Surrogate-model predictions

| crystal | space group | case | method | remark | result |
|---|---|---|---|---|---|
| theta-aluminium oxide | - | I–vacancy defect pair (IO–VAl) | surrogate DFT-HSE06 | shallow levels aren't counted | transition level ε(+1/0) measured from the VBM 1.38 eV |
| alpha-germanium | - | complex formed by Cu at an interstitial site and vanadium at an interstitial site | ML-predicted DFT-HSE06 | shallow levels aren't counted | transition level ε(+2/+1) measured from the VBM 0.33 eV |
| wurtzite aluminium nitride | P6₃mc | Fe–Sc defect pair (FeAl–ScAl) | ML-predicted DFT-HSE06 | shallow levels aren't counted | transition level ε(+1/0) measured from the VBM 0.49 eV |
| monoclinic gallia | - | Li–O defect pair (Li_Ga–Oᵢ) | ML-predicted DFT-HSE06 | - | association energy (energy released on pairing) for neutral defects 2.1 eV |
| Y2O3 | Ia-3 | Bi migration by the interstitial mechanism, bixbyite, charge +1 | estimated DFT-HSE06 | - | migration barrier 1.21 eV |
| diamond cubic elemental silicon | - | complex formed by a substitutional S impurity and a substitutional vanadium impurity | ML-predicted DFT-HSE06 | - | association energy (energy released on pairing) for (S_Si–vanadium_Si)⁺¹ formed from S_Si⁺¹ + vanadium_Si⁰ 1.61 eV |
| fluorite cerium(IV) oxide | - | complex formed by Li on the Ce site and vanadium at an interstitial site | estimated DFT-HSE06 | - | association energy (energy released on pairing) for (Li_Ce–vanadiumᵢ)⁺² formed from Li_Ce⁻¹ + vanadiumᵢ⁺³ 2.72 eV |
| cubic magnesium monoxide | Fm3̄m | As–Ca defect pair (AsO–CaMg) | estimated DFT-HSE06 | - | association energy (energy released on pairing) for (As_O–Ca_Mg)⁺³ formed from As_O⁺³ + Ca_Mg⁰ 0.43 eV |